Ba2Gd2Ho6SbO14 in R-3 by ML-DFT (r2SCAN) (remark: without LO-TO splitting) -> top optical phonon 630 cm⁻¹
As2VTe4 in C2/m by ML-r²SCAN+rVV10 (remark: without LO-TO splitting) -> top optical phonon 225 cm⁻¹
NaGdO3 in R-3 by ML-r²SCANh (remark: without LO-TO splitting) -> top optical phonon 787 cm⁻¹
KNaNiC4N4 in P21/c by ML-DFT (r2SCAN) (remark: without LO-TO splitting) -> top optical phonon 2262 cm⁻¹
Li4Ge in I4/m by ML-DFT (r2SCAN) (remark: without LO-TO splitting) -> top optical phonon 416 cm⁻¹
GaRuSbO6 in P42nm by ML-DFT (r2SCAN) (remark: without LO-TO splitting) -> top optical phonon 780 cm⁻¹
MnGeO3 in R3c by ML-DFT (r2SCAN) (remark: without LO-TO splitting) -> top optical phonon 725 cm⁻¹
GdBi3Te6 in P21/m by ML-r²SCAN+rVV10 (remark: without LO-TO splitting) -> top optical phonon 151 cm⁻¹
MnCo2AgF9 in Cm by ML-r²SCAN+U (remark: without LO-TO splitting) -> top optical phonon 553 cm⁻¹
Ni3GeO5 in P21/c by ML-r²SCAN+U (remark: without LO-TO splitting) -> top optical phonon 718 cm⁻¹
NaMnOF3 in P21/c by ML-r²SCANh (remark: without LO-TO splitting) -> top optical phonon 898 cm⁻¹
CuNb2O6 in P-1 by ML-DFT (r2SCAN) (remark: without LO-TO splitting) -> top optical phonon 876 cm⁻¹